According to ML-DFT-r2SCAN, LaZn6Ag4 in P-6m2, no. 187 has a localized surface plasmon resonance quality factor −ε_1/ε_2 at 633 nm of 1.04.
According to ML-r2SCAN with HSE06's shift, glassy Ga–Zn–In–O (29.2 at.% Ga, 8.3 at.% Zn, 4.2 at.% In and 58.3 at.% O) (remark: a learned potential made the glass; this method failed a lab check) has a real part of the refractive index at 633 nm of 1.931.
According to ML-DFT-r2SCAN, the Vac_O× defect in Hf2MgGaO6 in P21/c, no. 14 has a total magnetic moment change ΔM upon vacancy formation of -0.005 μ_B.
According to ML-DFT-r2SCAN, Ag2Sn2TeSe4 in Ama2, no. 40 has an average interband ε₂ between 800 and 2500 nm of 4.0.